Approximate values: calculated results with some random noise added.

Note that the approximate hybrid DFT (HSE06) ε(+3/+2) − E<sub>v</sub> for N on B's site next to a vacancy of B in h-BN (P63/mmc) (remark: N_B–v_B(+3) can rearrange into a lower defect; a lower state of N_B–v_B(+3) may be missing; N_B–v_B(+3) may not be converged; N_B–v_B(+2) may not be converged) is about 0.39 eV.
For Mg on C's site next to interstitial H in C (Fd-3m), the approximate hybrid DFT (HSE06) E<sub>c</sub> − ε(+1/0) is about 4.37 eV.
In this work, the ε(-1/-2) − E<sub>v</sub> for a defect pair of Li in an interstitial position and La replacing Hf in m-HfO<sub>2</sub> (remark: some electrons of La_Hf–Li_i(-1) may be the host's own; some electrons of La_Hf–Li_i(-2) may be the host's own) at the approximate DFT (r2SCAN) level is 4.7 eV.
At the approximate DFT (r2SCAN) level, the diffusivity activation energy E<sub>A</sub> for diffusion of the Mo<sub>W</sub>-V<sub>W</sub> complex in W is 5.95 eV.
In the case of Cd migration by the vacancy mechanism in MgO (Fm-3m, rock-salt, on Mg's site, paired with a vacancy of Mg, charge -2), the peak energy of the highest guest-atom jump from approximate DFT (r2SCAN) is 1.92 eV.
